# Estimates from a network trained on simulations (not calculations)

Formula, Space group, Functional, Electron effective mass [m_e]
CH3S3PPb, R-3, ML-r²SCAN+rVV10, 0.89